Within ML-r2SCAN, triclinic La₄SbTe₃N (P1̄) is found to have an electron effective mass of 0.64 m₀.
Within ML-r²SCAN+rVV10, orthorhombic K₂NaGe₆P₆ (Pnnm) is found to have an electron effective mass of 0.69 m₀.
Within ML-r2SCAN, trigonal ZrSn₂Mo₉O₂₄ (zirconium tin molybdenum oxide) (P3̄1m) is found to have an electron effective mass of 5.4 m₀.
Within ML-r²SCAN+U+rVV10, monoclinic KFe₂TcBr₈ (potassium iron technetium bromide) (Cm) is found to have an electron effective mass of 8.6 m₀.
TlYP2Se6 (P21) was studied in ML-r²SCAN+rVV10, where its electron effective mass equals 1.18 m₀.
monoclinic C₁₀H₁₀Cl₂V₂O₂ (P2₁) was studied in ML-r²SCAN+rVV10, where its electron effective mass equals 13.0 m₀.
triclinic Ra₂CeWSe₆ (radium cerium tungsten selenide) (P1̄) was studied in ML-r²SCAN+U, where its electron effective mass equals 1.79 m₀.
C3F4 (Pbcn) was studied in ML-r²SCAN+rVV10, where its electron effective mass equals 1.60 m₀.
rhombohedral Na₂Ge₄O₉ (R3̄) was studied in ML-r2SCAN, where its electron effective mass equals 0.36 m₀.
Within ML-r²SCAN+rVV10, triclinic C₁₂H₁₂B₂O₄ (P1̄) is found to have an electron effective mass of 3.7 m₀.
Within ML-r²SCAN+rVV10, monoclinic C₁₂H₈N₄S (C2/c) is found to have an electron effective mass of 5.2 m₀.
BaNdGaO4 (P212121) was studied in ML-r2SCAN, where its electron effective mass equals 0.94 m₀.
ZnPt3O7 (P63) was studied in ML-r2SCAN, where its electron effective mass equals 1.49 m₀.
RbNaTiS3 (Cmcm) was studied in ML-r2SCAN, where its electron effective mass equals 1.13 m₀.
monoclinic Cs₂RbZnBr₅ (cesium rubidium zinc bromide) (C2/c) was studied in ML-r²SCAN+rVV10, where its electron effective mass equals 0.41 m₀.
Within ML-r²SCAN+rVV10, triclinic C₁₂H₁₂IN₃O (P1̄) is found to have an electron effective mass of 5.9 m₀.
Within ML-r2SCAN, triclinic tribarium phosphate (P1̄) is found to have an electron effective mass of 0.64 m₀.
C18H12N2O4Mo (P-1) was studied in ML-r²SCAN+rVV10, where its electron effective mass equals 7.5 m₀.
H4P2O (Cmce) was studied in ML-r²SCAN+rVV10, where its electron effective mass equals 0.72 m₀.
rhombohedral Ba₄MgSnNb₂O₁₂ (R3̄m) was studied in ML-r2SCAN, where its electron effective mass equals 1.78 m₀.
monoclinic RbLiLa₂Mo₄O₁₆ (C2/c) was studied in ML-r2SCAN, where its electron effective mass equals 9.5 m₀.
tetragonal Zn₂InSbN₄ (I4̄) was studied in ML-r2SCAN, where its electron effective mass equals 0.092 m₀.
Within ML-r²SCAN+U, trigonal AgHgInF₆ (silver mercury indium fluoride) (P3̄1c) is found to have an electron effective mass of 0.47 m₀.
triclinic C₁₁H₁₄ClNO (P1̄) was studied in ML-r²SCAN+rVV10, where its electron effective mass equals 6.1 m₀.
RbFr4O6I (P6/mmm) was studied in ML-r²SCAN+rVV10, where its electron effective mass equals 0.49 m₀.
triclinic Sr₄Y₃F₁₇ (strontium yttrium fluoride) (P1) was studied in ML-r2SCAN, where its electron effective mass equals 0.92 m₀.
hexagonal LiN₃·H₂O (P6₃/mcm) was studied in ML-r2SCAN, where its electron effective mass equals 1.52 m₀.
Within ML-r2SCAN, monoclinic PrCuS₂ (praseodymium copper sulfide) (P2₁/c) is found to have an electron effective mass of 0.49 m₀.
Within ML-r²SCAN+U, trigonal CrHfSnO₆ (chromium hafnium tin oxide) (P3̄1c) is found to have an electron effective mass of 2.46 m₀.
Within ML-r²SCAN+rVV10, monoclinic C₂H₈NO₂P (P2₁/c) is found to have an electron effective mass of 0.85 m₀.
Within ML-r2SCAN, monoclinic NdGaGe₂O₇ (P2₁/c) is found to have an electron effective mass of 0.39 m₀.
Within ML-r2SCAN, monoclinic BaPd(PO₄)₂ (C2/m) is found to have an electron effective mass of 2.09 m₀.